Formula; Symmetry; Functional; Intraband plasma frequency [eV]
orthorhombic WTcSi; Pnma; ML-r2SCAN; 3.60